Estimates, from a fitted model

Columns: ML-estimated E_g [eV]; ML-estimated mean atomic volume [Å³]; ML-estimated thermal conductivity [W/(m K)]; ML-estimated melting point [K]; ML-estimated bulk modulus [GPa]
Er₂O₁.₂₇S₀.₇₃CN₂ 3.7 15.28 4.1 1837 108
Y₂Nb₂BrO₉ 3.7 13.44 1.9 1847 132
rubidium scandium selenide (RbScSe₂) 2.4 27.2 2.0 1576 43.8
RbSi₀.₁₅Ge₀.₈₅B₃O₇ 5.7 12.63 2.9 1244 53
cadmium bismuth selenide (CdBi₂Se₄) [No. 111] 0.57 28.0 0.8 1022 40.2
Sr₄Nd₄Zn₃PtO₁₅ 3.1 13.91 1.4 1867 135
Cs₂ZnSi₃Te₈ 1.7 36.1 0.68 880 15.6
beryllium zinc sulfide (Be₀.₀₆Zn₀.₉₄S) 3.7 19.41 8 1771 80
BaSiHgS₄ 3.4 25.6 0.68 1247 36.2
H₈C₅Te₂ 2.6 12.62 3.3 402 10.0
La₁.₉₈Pr₀.₀₂ScNbO₇ 3.8 13.68 1.1 2274 129
Rb0.8Li2.2LuCl6 7.3 24.1 0.9 873 22.5
silver tin gallium telluride (AgSnGaTe₄) 0.8 31.7 1.0 891 27.5
Zn₄GeN₄ 2.1 11.58 8 1607 162
potassium silver bismuth sulfide (KAg₂BiS₃) 1.5 24.5 0.36 938 29.6
Cd3AsS4Cl [P63mc] 2.6 23.4 0.9 1024 38.6
Mn2Ru3Se8 0.65 18.74 2.7 1295 94
calcium terbium cobalt oxide (Ca₀.₃₇Tb₁.₆₃CoO₄) 2.5 12.36 2.2 2001 159
Te₀.₁CdSe₀.₉ 1.6 28.4 3.2 1438 52
Mg0.8742Co0.0558Zn2.022Ga0.048O3 3.7 11.85 11 2029 135
cesium scandium telluride (CsScTe₂) 1.8 35.9 1.2 1462 29.1
CaYYbO4 4.5 13.62 2.9 2424 127
barium iron cobalt oxide (Ba₂FeCoO₅) 1.5 15.12 2.4 1767 98
lanthanum yttrium scandium oxide (La₀.₉Y₀.₁ScO₃) 5.8 13.25 3.6 2504 169